| Formula | Space group | System | Method | Remark | Result |
|---|---|---|---|---|---|
| glassy Si-In-Ga-O (cation ratio Si:In:Ga = 50:43:7) | - | - | ML-r2SCAN with HSE06's shift | a learned potential made the glass; this method failed a lab check | predicted Tauc gap energy ET 3.66 eV |
| LiInS₂ | R3̄m, No. 166 | - | ML-DFT (r2SCAN) | - | average linear thermal expansion coefficient at 300 K 24.2 10⁻⁶/K |
| Ho₆Bi₂C | Fm3̄m, No. 225 | (110)-oriented surface | ML-DFT (r2SCAN) | - | work function φ 3.12 eV |
| ZrSi/GaN(101̄0) Schottky junction | - | - | ML-r2SCAN with HSE06 band edges | this method failed a lab check | n-type SBH 0.80 eV |
| Pt₂CeO₆ | P3̄1m, No. 162 | (0001)-oriented surface | ML-DFT (r2SCAN) | - | valence band maximum below the vacuum level 6.25 eV |
| Y(0001)/WO₂(100) (tugarinovite type) | - | - | ML-r2SCAN+rVV10 | this method failed a lab check | interfacial work of separation 3.13 J/m^2 |
| Nb3Ir on diamond(111) | - | - | ML-r2SCAN with HSE06 band edges | this method failed a lab check | n-type SBH 4.03 eV |
| Mo(100)/monolayer ZrS₂ contact | - | - | ML-r2SCAN+rVV10 | - | unrelaxed work of separation W_sep 3.11 J/m^2 |
| Rb3SbSe4 | Pmn21 | (010) surface | ML-r2SCAN+rVV10 | - | valence band maximum below the vacuum level 4.27 eV |
| KAsF₆ | R3̄m, No. 166 | O substitutional on F | ML-hybrid DFT (HSE06) | further charges may be stable | (-/0) thermodynamic transition level above the valence band edge 4.78 eV |
| Si₀.₇₅Ge₀.₂₅/In₀.₂₅Ga₀.₇₅As heterojunction, coherently strained to (001)-oriented Si₀.₂₅Ge₀.₇₅ | - | - | ML-HSE06 + SOC | this method failed a lab check | barrier height for holes going from Si₀.₇₅Ge₀.₂₅ to In₀.₂₅Ga₀.₇₅As -0.13 eV |
| β-Al1.25Ga0.75O3/β-Ga2O3 on β-Al0.75Ga1.25O3(−201) | - | - | an ML model of a dielectric-dependent hybrid + SOC | this method failed a lab check | barrier height for electrons going from β-Al₁.₂₅Ga₀.₇₅O₃ to β-Ga₂O₃ -1.08 eV |
| Pt(111)/Na₂O(110) (antifluorite type) | - | - | ML-r2SCAN+rVV10 with HSE06 band edges | - | n-type SBH 1.41 eV |
| Ge₂(Se₂O₅)(SeO₃) | P1̄, No. 2 | 300 K | ML-DFT (r2SCAN) | - | monoisotopic lattice thermal conductivity 2.14 W/m·K |
| HgMgTe₂ | P4̄2c, No. 112 | - | ML-r2SCAN+rVV10 | - | K0 39.9 GPa |
| C2/c Ta2O5(100) on Pnma SrH2(100) | - | - | ML-r2SCAN+rVV10 with HSE06 band edges | - | barrier height for holes going from Ta₂O₅ to SrH₂ -1.95 eV |
| MgGeAsP | I2₁2₁2₁, No. 24 | Mg vacancy defect, growth conditions most conducive to defect formation | ML-r2SCAN+rVV10 with HSE06 band edges | further charges may be stable | defect formation enthalpy with the Fermi energy at midgap 1.99 eV |
| glassy La-Hf-Bi-O (cation ratio La:Hf:Bi = 61:26:13) | - | - | ML-DFT (r2SCAN) | a learned potential made the glass | static dielectric constant 24.4 |
| La₄CBiSb | P3m1, No. 156 | - | ML-DFT (PBEsol) | - | K0 54 GPa |
| In2GeSe | I-42d | - | ML-r2SCAN+rVV10 | without LO-TO splitting | highest Γ-point phonon frequency 242 cm^-1 |
| CsRb₃MgPu₃Br₆Cl₆ | R3̄, No. 148 | - | ML-hybrid DFT (HSE06) | - | predicted band-gap energy 0.09 eV |
| Hf₂CrOs | Fm3̄m, No. 225 | (100)-oriented surface | ML-DFT (r2SCAN) | - | work function φ 3.60 eV |
| amorphous Ta42H29N17Si12 at 1.718 g/cm³ | - | - | ML-r2SCAN+rVV10 | a learned potential made the glass | elastic modulus (E) 128 GPa |
| In₂₀Sb₆As₉P₅ | I4̄m2, No. 119 | P-on-In antisite | ML-hybrid DFT (HSE06) | further charges may be stable | (0/+) thermodynamic transition level above the valence band edge 0.45 eV |
| Ni₃Sn₄/AlGaN₂(101̄0) Schottky junction | - | - | ML-r2SCAN with HSE06 band edges | this method failed a lab check | n-type SBH 2.05 eV |
| Rh(111)/W₅Si₃(101) (W5Si3 type) | - | - | ML-r2SCAN+rVV10 | this method failed a lab check | interfacial work of separation 5.04 J/m^2 |
| I4mm Pb₂ZrTiO₆(110) [perovskite (100)] on Fm3̄m BaF₂(111) | - | - | ML-r2SCAN+rVV10 with HSE06 band edges | - | barrier height for holes going from Pb₂ZrTiO₆ to BaF₂ 3.69 eV |
| C₁₀H₁₄Cu₂N₄O₈ | P1̄, No. 2 | - | ML-r2SCANh | - | static dielectric constant ε0 4.36 |
| Fm3̄m PbS(100) on Fd3̄m Ca₂Ta₂O₇(110), lattice match 2 | - | - | ML-r2SCAN+rVV10 with HSE06 band edges | - | barrier height for holes going from PbS to Ca₂Ta₂O₇ 1.74 eV |
| Sb(0001)/BeO(112̄0) (wurtzite type) | - | - | ML-r2SCAN+rVV10 | this method failed a lab check | interfacial work of separation 0.24 J/m^2 |
| Na3Sb | Fm-3m | (100) surface, from the bulk band edges | ML-hybrid DFT (HSE06) | - | valence band maximum below the vacuum level 2.66 eV |
| CdSe₇ | P1̄, No. 2 | - | ML-r2SCAN+rVV10 | - | predicted band-gap energy 0.80 eV |